Machine-learning estimates, not calculations

At the ML-estimated r2SCAN+rVV10 level, Fm-3m Co(100) on R-3m NaErS2(10-14) (remark: this method failed a lab check: work of separation) shows a work of separation of 1.5 J/m².
At the ML-estimated r2SCAN+rVV10 level, orthorhombic Ir3Si4(100) on top of trigonal GeO2(10-10) (remark: this method failed a lab check: work of separation) shows a work of separation of 2.8 J/m².
At the ML-estimated r2SCAN+rVV10 level, tetragonal Pt2Si(112) on top of cubic SrTl(111) shows a work of separation of 2.2 J/m².
According to ML-estimated r2SCAN+rVV10, cubic LiH(100) on top of cubic SnF3(100) has a work of separation of 0.5 J/m².
According to ML-estimated r2SCAN+rVV10, cubic HoAs(100) on top of tetragonal Bi2OS2(001) (remark: this method failed a lab check: work of separation) has a work of separation of 1 J/m².
At the ML-estimated r2SCAN+rVV10 level, tetragonal NbGa3(001) on top of tetragonal Mn2Au(001) shows a work of separation of 3 J/m².
According to ML-estimated r2SCAN+rVV10, the tetragonal zirconia-type HfO2(101)/Ca(111) interface (remark: this method failed a lab check: a work of adhesion's change between two substrates) has a work of separation of 1.1 J/m².
At the ML-estimated r2SCAN+rVV10 level, P63/mmc Mo2GaC(10-10) on Cmcm LaRh(010) shows a work of separation of 1.8 J/m².
At the ML-estimated r2SCAN+rVV10 level, C2/m Sr2Ru3O10(10-1) on P4/mmm MnPd(001) shows a work of separation of 4.5 J/m².
At the ML-estimated r2SCAN+rVV10 level, Fm-3m K2SnCl6(100) on Pnma SrCaSn(100) shows a work of separation of 1.1 J/m².
At the ML-estimated r2SCAN+rVV10 level, orthorhombic BaAg2(011) on top of tetragonal NbRu(101) shows a work of separation of 2 J/m².
At the ML-estimated r2SCAN+rVV10 level, tetragonal NbP(101) on top of hexagonal AlTi4N3(0001) shows a work of separation of 4.4 J/m².
According to ML-estimated r2SCAN+rVV10, cubic TlBr(110) on top of cubic Rb2PtCl6(110) has a work of separation of 0.2 J/m².
According to ML-estimated r2SCAN+rVV10, P6/mmm SrPd5(11-21) on Pbcn Mo2C(010) has a work of separation of 3.7 J/m².
According to ML-estimated r2SCAN+rVV10, Fm-3m LiF(100) on Pbam Bi2Al4O9(001) has a work of separation of 0.3 J/m².
According to ML-estimated r2SCAN+rVV10, the MoC(10−11)/Ce(111) interface (remark: this method has passed no lab check, and failed one on pairs that react) has a work of separation of 3.5 J/m².
At the ML-estimated r2SCAN+rVV10 level, Fm-3m Pt(100) on I4/mcm Cr5B3(001) shows a work of separation of 6.5 J/m².
According to ML-estimated r2SCAN+rVV10, hexagonal Ti(0001) on top of orthorhombic YF3(101) (remark: this method failed a lab check: work of separation) has a work of separation of 1 J/m².
At the ML-estimated r2SCAN+rVV10 level, the WO3(001)/Pb(001) interface (remark: this method failed a lab check: a work of adhesion's change between two substrates) shows a work of separation of 0.6 J/m².
At the ML-estimated r2SCAN+rVV10 level, I4/mmm In(001) on Pm-3m BaNbO3(100) shows a work of separation of 1 J/m².
At the ML-estimated r2SCAN+rVV10 level, trigonal IrGe4(10-10) on top of cubic CoAl(100) shows a work of separation of 4.4 J/m².
According to ML-estimated r2SCAN+rVV10, Sc(0001) on TiAl-ended Ti3AlN(001) (antiperovskite structure) (remark: this method has passed no lab check, and failed one on pairs that react) has a work of separation of 3 J/m².
At the ML-estimated r2SCAN+rVV10 level, I41md TaP(001) on P63mc CdSe(11-20) (remark: this method failed a lab check: work of separation) shows a work of separation of 2.4 J/m².
According to ML-estimated r2SCAN+rVV10, tetragonal NbAs(001) on top of trigonal CaMg2Bi2(0001) (remark: this method failed a lab check: work of separation) has a work of separation of 2.1 J/m².